The numbers that follow are not calculations or measurements: all are machine-learned estimates of what the specified method would give. Some random noise has been added.

If ML-predicted r2SCAN is used for Hf2Au on Si(110) with a single C interstitial at the interface (remark: an idealized interface), the resulting segregation energy (minimum dopant energy over interface sites minus its energy within the semiconductor) is -2.8 eV.
The ML-predicted HSE06 data give the neutral binding energy (referenced to the two isolated neutral defects, positive if pairing is favoured) for the Ni_Hf substitutional defect and an extra C atom between lattice sites on neighbouring sites in hafnon, HfSiO4 as about 4.2 eV.
When an interface between amorphous Zr0.6Tm0.4O1.54N0.17 and Si(001) containing the B interstitial (remark: an idealized interface; a learned potential made the glass) is treated with ML-predicted r2SCAN, the minimum segregation energy (interface minus semiconductor interior, at the most favourable site) is -8.4 eV.
With exchange and correlation described by ML-predicted HSE06, the complex binding energy (sum of the two neutral formation energies minus that of the neutral pair) for substitutional Sc on the Ge site as a nearest neighbour of one Li atom in an interstitial position in SiGe, ordered as zinc blende (the real alloy is random) is 1.55 eV.
If ML-predicted HSE06 is used for a vacancy left by a missing Si atom immediately neighbouring one Zn atom in place of a host Si atom in SiGe, the resulting binding energy (drop in energy from two distant neutral defects to one neutral pair) is 1.3 eV.
The ML-predicted r2SCAN data give the segregation energy per dopant atom for one Hf atom in an interstitial position located at the SiGe(110)/ZrSi2 (C49) boundary (remark: an idealized interface) as -2.99 eV.
Next is the V(110)/V-ended SrVO3(001) (cubic perovskite structure) interface after the addition of an amount of F equivalent to 1/3 ML (remark: not checked against measurements), where ML-predicted r2SCAN puts the work of separation after relaxation at 0.89 J/m².
Modelling a single Al interstitial at the plane of contact between La (fcc) and Ge(110) (remark: an idealized interface) with ML-predicted r2SCAN, one finds that the bulk-to-interface segregation energy is -3.3 eV.
The ML-predicted r2SCAN functional places the relaxed adhesion energy (work per area to split the interface, minimized over which surface keeps the impurity) for Re(0001) in contact with wolframite-type MgWO4(-111) across an interface containing 9.0 atoms/nm² of Cl (remark: not checked against measurements) at 0.01 J/m2.
Turning to the Cr(110)/tungsten carbide-type TaN(10-10) interface with P at a dose of 6.6e14 cm^-2 (remark: not checked against measurements), the ML-predicted r2SCAN relaxed work of adhesion amounts to 0.3 J/m2.
Using ML-predicted r2SCAN, we find that the impurity-modified work of separation for Cu(111) on Hf-ended HfB2(0001) (aluminium diboride structure) with 9.2 Si atoms per square nanometre trapped beneath the film (remark: not checked against measurements) is about 2.5 J/m2.
According to ML-predicted HSE06, the binding energy (drop in energy from two distant neutral defects to one neutral pair) for GaSb (F-43m) containing Pd at an interstitial site and an interstitial O atom as nearest neighbours equals 0.3 eV.
The value we adopt for the ML-predicted r2SCAN bulk-to-interface transfer energy (dopant energy at the best interface site minus that in the semiconductor) of the Yb3Ge5 (AlB2 type with ordered vacancies)/Ge(001) heterointerface hosting an extra Co atom between lattice sites (remark: an idealized interface) is -1.45 eV.
The ML-predicted HSE06 interstitial detachment energy (cost of moving the added interstitial far from the cluster, all species neutral) for F at an interstitial site held at a vacancy with two P on neighbouring lattice sites in Ge is 1.6 eV.
For a pair of adjacent defects in ZrO2 comprising interstitial Zn and the Si-on-Zr substitution, the ML-predicted HSE06 binding energy (drop in energy from two distant neutral defects to one neutral pair) is about 2.1 eV.
Checked the ML-predicted HSE06 pairing energy (isolated neutral defects minus neutral pair, positive if bound) for the nearest-neighbour configuration of vanadium occupying one Ge site and Sn at a site normally held by Si in SiGe, ordered as zinc blende (the real alloy is random) and got 0.7 eV.
The work of separation (relaxed, with the impurity staying on whichever surface gives the lower energy) obtained with ML-predicted r2SCAN for the Cu(001)/aluminium diboride-type ScB2(10-11) interface with S at a dose of 8.4e14 cm^-2 (remark: not checked against measurements) is 1.24 J/m².
The binding energy (neutral pair relative to its separate neutral parts, positive if bound) obtained with ML-predicted HSE06 for an interstitial F atom with substitutional vanadium as its nearest neighbour in Si (Fd-3m) is 2.2 eV.
